Crystal, Functional, Remark, Result
MoSe2 monolayer/PtTe2 interface, ML-r2SCAN+rVV10 with HSE06 band edges, this method failed a lab check, E_c − E_F at the interface 0.62 eV
SiAsSe glass (atomic ratio Si:As:Se = 6:30:64), ML-hybrid DFT (HSE06), a learned potential made the glass, predicted bandgap energy with band tails omitted 2.33 eV